Mn5Si3-type Y5Si3 was studied in ML-r2SCAN, where its g(EF) equals 0.523 per eV per atom.
Within ML-r2SCAN, Fe2Rh2Al7 [#12] is found to have a g(EF) of 0.249 per eV per atom.
Within ML-r2SCAN, LaSbZn2Ge [#107] is found to have a g(EF) of 0.247 per eV per atom.
Within ML-r2SCAN, BaCo2GeAs [#107] is found to have a g(EF) of 0.461 per eV per atom.